Machine-learning estimates, not calculations

Task: estimate the ML-estimated r2SCAN meta-GGA result for Te(i) diffusion in orthorhombic yttrium fluoride (charge state +6).
Answer: migration barrier 2.81 eV

Q: What does surrogate HSE06 hybrid DFT give for Ca on Ga's site next to Si on O's site in beta-Ga2O3 [C2/m]?
A: The binding energy of the complex (neutral pair from neutral constituents, > 0 is attractive) is 2.24 eV.

Task: estimate the ML-estimated HSE06 hybrid DFT result for a defect pair of Hf incorporated on the Al sublattice and W incorporated on the Al sublattice in rhombohedral perovskite lanthanum aluminate.
Answer: binding energy of the complex ((Hf(Al)–W(Al))^1+ from Hf(Al)^1+ + W(Al)^0, > 0 is attractive) 0.18 eV

Task: estimate the ML-predicted HSE06 hybrid DFT result for a defect pair of Co incorporated on the Ge sublattice and Ga incorporated on the Si sublattice in zincblende SiGe (modeled as an ordered alloy).
Answer: binding energy of the complex ((Co(Ge)–Ga(Si))^0 from Co(Ge)^1+ + Ga(Si)^1-, > 0 is attractive) 0.63 eV

Q: What does estimated HSE06 hybrid DFT give for Sb(i) diffusion in tetragonal zirconia (charge state +1)?
A: The migration barrier is 1.35 eV.

Q: What does ML-r2SCAN meta-GGA give for Si migration by the vacancy mechanism in HfO2 [Pca21] (polar orthorhombic, on O's site, paired with a vacancy of O, charge 0)?
A: The migration barrier is 2.25 eV.

Task: estimate the ML-estimated HSE06 hybrid DFT result for a defect pair of Fe incorporated on the Si sublattice and La incorporated on the Hf sublattice in zircon-type hafnium silicate.
Answer: binding energy of the complex (neutral pair from neutral constituents, > 0 is attractive) 1.29 eV

Task: estimate the ML-r2SCAN meta-GGA result for Ru migration by the interstitial mechanism in ZnTe [F-43m] (zinc-blende, charge 0).
Answer: migration barrier 0.69 eV

Q: What does ML-estimated HSE06 hybrid DFT give for a defect pair of Ge incorporated on the Mg sublattice and K incorporated on the Mg sublattice in periclase (magnesium oxide) (remark: shallow levels aren't counted)?
A: The E(2-/3-) - E_VBM is 6.45 eV.

Task: estimate the ML-HSE06 hybrid DFT result for a defect pair of B incorporated on the In sublattice and W incorporated on the In sublattice in IGZO [#10] (modeled as an ordered alloy).
Answer: binding energy of the complex ((B(In)–W(In))^1+ from B(In)^0 + W(In)^1+, > 0 is attractive) 0.32 eV

Task: estimate the surrogate HSE06 hybrid DFT result for interstitial H next to interstitial K in 4H-SiC [P63mc] (remark: shallow levels aren't counted).
Answer: E(2+/0) - E_VBM 1.33 eV

Q: What does estimated r2SCAN meta-GGA give for Se(i) diffusion in diamond-cubic carbon (charge state 0)?
A: The migration barrier is 5.49 eV.

Q: What does ML-estimated HSE06 hybrid DFT give for Ar(i) diffusion in zincblende cadmium telluride (charge state 0)?
A: The migration barrier is 0.77 eV.

Task: estimate the estimated HSE06 hybrid DFT result for a defect pair of the Cr interstitial and the F interstitial in HZO [#7] (modeled as an ordered alloy).
Answer: binding energy of the complex (n-type limit, E_F = E_c, > 0 is attractive) 0.17 eV

Q: What does ML-estimated HSE06 hybrid DFT give for a defect pair of Mg incorporated on the Ga sublattice and Na incorporated on the Ga sublattice in wurtzite gallium nitride [#186]?
A: The binding energy of the complex (neutral pair from neutral constituents, > 0 is attractive) is 0.82 eV.

Q: What does ML-HSE06 hybrid DFT give for a defect pair of Hf incorporated on the Ga sublattice and O incorporated on the As sublattice in cubic gallium arsenide?
A: The binding energy of the complex ((Hf(Ga)–O(As))^2+ from Hf(Ga)^1+ + O(As)^1+, > 0 is attractive) is 0.1 eV.

Task: estimate the ML-estimated HSE06 hybrid DFT result for a defect pair of As incorporated on the O sublattice and As incorporated on the O sublattice in α-quartz silica.
Answer: binding energy of the complex ((As(O)–As(O))^1+ from As(O)^0 + As(O)^1+, > 0 is attractive) 3.24 eV

Q: What does ML-HSE06 hybrid DFT give for a defect pair of As incorporated on the Zn sublattice and S incorporated on the O sublattice in wurtzite zinc oxide?
A: The binding energy of the complex ((As(Zn)–S(O))^1+ from As(Zn)^1+ + S(O)^0, > 0 is attractive) is 0.29 eV.

Q: What does ML-predicted HSE06 hybrid DFT give for a defect pair of the Co interstitial and the Na interstitial in diamond cubic silicon (remark: shallow levels aren't counted)?
A: The E(2+/1+) - E_VBM is 0.71 eV.

Task: estimate the surrogate HSE06 hybrid DFT result for Ca migration by the interstitial mechanism in GaP [F-43m] (zinc-blende, charge +2).
Answer: migration barrier 1.48 eV

Task: estimate the ML-estimated HSE06 hybrid DFT result for Si on B's site next to interstitial K in cubic BAs [F-43m] (remark: shallow levels aren't counted).
Answer: E_CBM - E(2+/0) 0.2 eV

Q: What does estimated r2SCAN meta-GGA give for Si(i) diffusion in zincblende zinc sulfide (charge state 0)?
A: The migration barrier is 0.82 eV.

Q: What does estimated HSE06 hybrid DFT give for Na on B's site next to interstitial Li in h-BN [P63/mmc] (remark: shallow levels aren't counted)?
A: The E(0/1-) - E_VBM is 1.66 eV.

Q: What does ML-predicted HSE06 hybrid DFT give for a defect pair of In incorporated on the Sr sublattice and Sc incorporated on the Ti sublattice in antiferrodistortive strontium titanate?
A: The binding energy of the complex (neutral pair from neutral constituents, > 0 is attractive) is 3.04 eV.

Q: What does ML-HSE06 hybrid DFT give for a defect pair of Ta incorporated on the Al sublattice and an Al vacancy in α-alumina [#167]?
A: The binding energy of the complex ((Ta(Al)–V(Al))^2- from Ta(Al)^1+ + V(Al)^3-, > 0 is attractive) is 1.84 eV.

Task: estimate the estimated HSE06 hybrid DFT result for a defect pair of B incorporated on the Y sublattice and In incorporated on the Y sublattice in C-type yttrium oxide.
Answer: binding energy of the complex ((B(Y)–In(Y))^2- from B(Y)^2- + In(Y)^0, > 0 is attractive) 0.61 eV

Task: estimate the ML-estimated HSE06 hybrid DFT result for a defect pair of As incorporated on the O sublattice and Mg incorporated on the Si sublattice in zircon-type ZrSiO4 (remark: shallow levels aren't counted).
Answer: E(1-/2-) - E_VBM 3.76 eV

Q: What does surrogate HSE06 hybrid DFT give for a defect pair of Cl incorporated on the O sublattice and Ti incorporated on the Be sublattice in wurtzite beryllium oxide [#186] (remark: shallow levels aren't counted)?
A: The E_CBM - E(1+/0) is 2.11 eV.

Q: What does ML-estimated HSE06 hybrid DFT give for a defect pair of Na incorporated on the Al sublattice and Si incorporated on the Al sublattice in zincblende aluminum arsenide [#216] (remark: shallow levels aren't counted)?
A: The E(0/1-) - E_VBM is 0.47 eV.

Task: estimate the surrogate r2SCAN meta-GGA result for Be(i) diffusion in cuprite cuprous oxide (charge state +2).
Answer: migration barrier 0.53 eV

Task: estimate the ML-estimated HSE06 hybrid DFT result for a defect pair of B incorporated on the Ce sublattice and Sn incorporated on the Ce sublattice in ceria (CeO2) [#225] (remark: shallow levels aren't counted).
Answer: E(2+/1+) - E_VBM 0.66 eV

Q: What does ML-HSE06 hybrid DFT give for a defect pair of In incorporated on the Mo sublattice and Sn incorporated on the Mo sublattice in molybdenite (molybdenum disulfide) [#194]?
A: The binding energy of the complex (neutral pair from neutral constituents, > 0 is attractive) is 0.07 eV.